Approximate values from a learned model for real and hypothetical materials

Calculations on a neutral Fe vacancy in Fe3Ir3Ga2 in I-42m (Fe-rich) with ML-r²SCAN yield an unrelaxed formation energy E_f of 1.40 eV.

Calculations on a neutral missing Zr atom (V_Zr) in Zr7N3 in Pnma (in the zirconium-rich limit) with ML-r²SCAN yield an unrelaxed formation energy E_f of 3.60 eV.

Calculations on a neutral missing In atom (V_In) in BiCdInS4 in Imma (in the indium-rich limit) with ML-r²SCAN yield an unrelaxed formation energy E_f of 5.9 eV.

With ML-r2SCAN+rVV10, we obtain for a neutral H vacancy in C2H10Ce2I10N2 in C2/c (H-rich) an unrelaxed formation energy E_f of 2.25 eV.

Calculations on a neutral missing S atom (V_S) in Zn3Sb4S6F6 in I-43m (in the sulfur-rich limit) with ML-r²SCAN yield an unrelaxed formation energy E_f of 2.71 eV.

With ML-r2SCAN+rVV10, we obtain for a neutral missing Zn atom (V_Zn) in SrZnInPSeS in P-1 (in the zinc-rich limit) an unrelaxed formation energy E_f of 3.20 eV.

With ML-r²SCAN, we obtain for a neutral missing O atom (V_O) in copper scandium oxide in R-3m (in the oxygen-rich limit) an unrelaxed formation energy E_f of 6.2 eV.

Calculations on a neutral missing Ca atom (V_Ca) in α-tricalcium dinitride (in the calcium-rich limit) with ML-r²SCAN yield an unrelaxed formation energy E_f of 5.8 eV.

With ML-r²SCAN, we obtain for a neutral missing Si atom (V_Si) in barium metasilicate in P1 (in the silicon-rich limit) an unrelaxed formation energy E_f of 15.6 eV.

Calculations on a neutral missing Zn atom (V_Zn) in Hf2Mn4NbZnGa3 in P-4m2 (in the zinc-rich limit) with ML-r²SCAN yield an unrelaxed formation energy E_f of 1.74 eV.

With ML-r²SCAN, we obtain for a neutral missing vanadium atom (Va_V) in zinc metavanadate in Pbcn (in the vanadium-rich limit) an unrelaxed formation energy E_f of 16.5 eV.

With ML-r2SCAN+rVV10, we obtain for a neutral In vacancy in AlIn8Ga7As16 in F-43m (In-rich) an unrelaxed formation energy E_f of 4.19 eV.

With ML-r²SCAN, we obtain for a neutral missing Sb atom (V_Sb) in Ba3Au8Sb3 in Pnnm (in the antimony-rich limit) an unrelaxed formation energy E_f of 1.56 eV.

Calculations on a neutral missing Pt atom (V_Pt) in YPt5Al2 in I4/mmm (in the platinum-rich limit) with ML-r²SCAN yield an unrelaxed formation energy E_f of 1.71 eV.

Calculations on a neutral Nb vacancy in NbPNCl7 in P21/c (Nb-rich) with ML-r2SCAN+rVV10 yield an unrelaxed formation energy E_f of 13.9 eV.

Calculations on a neutral missing O atom (V_O) in Ca2TaNbO7 in R-3m (in the oxygen-rich limit) with ML-r²SCAN yield an unrelaxed formation energy E_f of 6.8 eV.

With ML-r2SCAN+rVV10, we obtain for a neutral missing O atom (V_O) in Ba4In2O2S5 in P4/mbm (in the oxygen-rich limit) an unrelaxed formation energy E_f of 4.63 eV.

Calculations on a neutral missing Bi atom (V_Bi) in Bi2OSe2 in R-3m (in the bismuth-rich limit) with ML-r2SCAN+rVV10 yield an unrelaxed formation energy E_f of 4.43 eV.

With ML-r2SCAN+rVV10, we obtain for a neutral Sr vacancy in Sr2La2O2Te3 in C2/m (Sr-rich) an unrelaxed formation energy E_f of 7.4 eV.

With ML-r²SCAN, we obtain for a neutral missing Zr atom (V_Zr) in ZrTaMn4 in F-43m (in the zirconium-rich limit) an unrelaxed formation energy E_f of 3.87 eV.

With ML-r²SCAN, we obtain for a neutral missing Gd atom (V_Gd) in GdRu4B4 in I4_1/acd (in the gadolinium-rich limit) an unrelaxed formation energy E_f of 5.7 eV.

Calculations on a neutral missing O atom (V_O) in lanthanum orthoniobate in P2_1/c (in the oxygen-rich limit) with ML-r²SCAN yield an unrelaxed formation energy E_f of 6.3 eV.

Calculations on a neutral missing Au atom (V_Au) in AuPS4 in P-1 (in the gold-rich limit) with ML-r2SCAN+rVV10 yield an unrelaxed formation energy E_f of 3.28 eV.

With ML-r²SCAN, we obtain for a neutral missing Pt atom (V_Pt) in Pt5Ge2 in P4/mmm (in the platinum-rich limit) an unrelaxed formation energy E_f of 1.06 eV.